# ML estimates for real and hypothetical materials (not calculations)

With ML-r2SCAN with HSE06 band edges, we obtain for As substituting for Se (As<sub>Se</sub>) in Ir1 Sb1 Se1 [P2<sub>1</sub>3] (remark: further charges may be stable) a (0/−1) level relative to the valence band maximum of 0.0 eV.